ML estimates for real and hypothetical materials (not simulated directly)

Q: What does ML-r2SCAN give for a (1 0 0)-oriented surface of Ca4GeN4 (No. 14) (from the bulk band edges)?
A: The ionization energy is 2.97 eV.

Q: What does ML-HSE06 give for the (201) surface of BiVO4 (P-1) (from the bulk band edges)?
A: The ionization energy is 7.82 eV.

Task: estimate the ML-r2SCAN result for a (0 1 0)-oriented surface of F24HfSr2VZn7 (No. 14) (from the bulk band edges).
Answer: ionization energy 4.28 eV

Task: estimate the ML-HSE06 result for a (1 1 2)-oriented surface of Cd3Cr9S16 (No. 115) (from the bulk band edges).
Answer: ionization energy 6.15 eV

Q: What does ML-HSE06 give for a (0 1 0)-oriented surface of Bi2S12W3 (No. 14) (from the bulk band edges)?
A: The ionization energy is 6.15 eV.

Task: estimate the ML-HSE06 result for a (10-14)-oriented surface of BaNb2O11P2 (No. 167) (from the bulk band edges).
Answer: ionization energy 9.21 eV

Q: What does ML-HSE06 give for the (0001) surface of BeTiO3 (R-3) (from the bulk band edges)?
A: The ionization energy is 7.85 eV.

Task: estimate the ML-HSE06 result for a (12-32)-oriented surface of InPTe3Zn3 (No. 160) (from the bulk band edges).
Answer: ionization energy 5.51 eV